Surrogate-model predictions

HfO2 (Pca21), As on O's site next to F on O's site / ML-HSE06 (remark: shallow levels aren't counted) / transition level (8+/6+) below Ec: 5.43 eV